Source of all values: a machine-learned model estimating the named method's output, not calculations or measurements. Some random noise has been added.

For the relaxed work of separation of an interface holding an amount of F equivalent to 0.17 ML between NiAl(110) and VSi-terminated V3Si(001) (remark: this method has passed no lab check, and failed one on pairs that react), ML-predicted r²SCAN+rVV10 yields 2.2 J/m2.
The ML-predicted r²SCAN+rVV10 value of the film-substrate work of separation (including relaxation, with the impurity remaining on the surface where it is more stable) for a layer of Pt(111) on a substrate of CaF2(111) with H at a coverage of 2/3 ML sandwiched between them (remark: this method failed a lab check: a work of adhesion's change between two substrates) is about 0.4 J/m2.
The ML-predicted r²SCAN+rVV10 film-substrate work of separation (including relaxation, with the impurity remaining on the surface where it is more stable) for Cu(111) on Sr-terminated SrMoO3(001) with 3.8 S atoms per square nanometre where the two meet (remark: this method has passed no lab check, and failed one on pairs that react) is about 1.3 J/m2.
Here the work of separation (relaxed, with the impurity staying on whichever surface gives the lower energy) for Ru(0001) deposited over 7.1 atoms of Si per square nanometre on tungsten carbide-type TaN(10-10) (remark: this method has passed no lab check, and failed one on pairs that react) is given by ML-predicted r²SCAN+rVV10 as about 2.61 J/m2.
At the ML-predicted r²SCAN+rVV10 level, the relaxed work of separation for a film of Cr(110) on TaC(110) with H at a coverage of 0.29 ML at the interface (remark: this method has passed no lab check, and failed one on pairs that react) is about 3.9 J/m2.
The predicted relaxed work of separation for the Sn(100)/NbO(110) interface with Zr at 0.44 monolayer coverage (remark: not checked against measurements), using ML-predicted r²SCAN, is about 2.7 J/m2.
ML-predicted r²SCAN+rVV10 puts the separation energy per unit area (after relaxation, impurity kept on the side that minimizes the energy) for Ca(111) in contact with C-terminated WC(0001) across an interface containing B at a coverage of 1.29 ML (remark: this method has passed no lab check, and failed one on pairs that react) at 2.4 J/m2.
With exchange and correlation described by ML-predicted r²SCAN, the relaxed separation work (lower of the values for leaving the impurity on the film or on the substrate) for Ti-terminated Ti2AlN(0001) coated with Bi(0001), with 5.7e14 F atoms per square centimetre at the boundary (remark: not checked against measurements) is about 0.6 J/m2.
The ML-predicted r²SCAN+rVV10 relaxed work of separation (impurity left on the energetically preferred surface) for the Ta(110)/AlF3(01-12) interface after the addition of B at 0.58 monolayer coverage (remark: this method failed a lab check: a work of adhesion's change between two substrates) is about 0.8 J/m2.
Our ML-predicted r²SCAN estimate of the work of adhesion (energy per area to part the interface into relaxed surfaces, leaving the impurity where the energy is lower) for a film of AgMg(110) on IrO2(100) with S impurities at 8.3e14 cm⁻² at the interface (remark: not checked against measurements) is 1.48 J/m2.
Density functional theory with ML-predicted r²SCAN puts the relaxed interfacial work of separation for a film of Bi(0001) on NiSi(011) with 6.8e14 atoms/cm² of Al at the interface (remark: not checked against measurements) at about 0.7 J/m2.
ML-predicted r²SCAN+rVV10 predicts the separation energy per unit area (after relaxation, impurity kept on the side that minimizes the energy) for Sb(0001) on AlN(11-20) with O at 7.5 atoms per nm² where the two meet (remark: this method failed its lab check) to be 0.8 J/m2.
Using ML-predicted r²SCAN+rVV10, we find that the work of separation (relaxed, with the impurity staying on whichever surface gives the lower energy) for a film of W(110) on Al2SiO5(001) with H at 11.4 atoms per nm² at the interface (remark: this method failed a lab check: a work of adhesion's change between two substrates) is 1.0 J/m2.
For the Cu3Au(111)/IrO2(110) junction incorporating an amount of N equivalent to 0.30 ML (remark: this method has passed no lab check, and failed one on pairs that react), we find the ML-predicted r²SCAN+rVV10 work of separation after relaxation to be 1.7 J/m2.
The ML-predicted r²SCAN value of the impurity-modified work of separation for Ta(110) in contact with C-terminated Ti3AlC(111) across an interface containing O at 9.5 atoms per nm² (remark: not checked against measurements) is about 3.32 J/m2.
The entry for Au(111) on YOF(0001) with 1/4 ML of Zr trapped beneath the film (remark: this method failed a lab check: a work of adhesion's change between two substrates) records the ML-predicted r²SCAN+rVV10 relaxed separation work as about 1.2 J/m2.
For the interface between NiAl(110) and MgF2(100) containing 3.6 F atoms per square nanometre (remark: not checked against measurements), the impurity-modified work of separation at the ML-predicted r²SCAN level of theory is 0.6 J/m2.
Checked the ML-predicted r²SCAN+rVV10 relaxed work of separation (impurity left on the energetically preferred surface) for the Ti(0001)/WC-terminated W2C(110) stack with B at 0.45 monolayer coverage between the layers (remark: this method has passed no lab check, and failed one on pairs that react) and got about 5.5 J/m2.
